{"compound": "amorphous Ga19P14Te46W21", "method": "ML-r2SCAN+rVV10", "remark": "a learned potential made the glass", "Young's modulus E [GPa]": 40.5}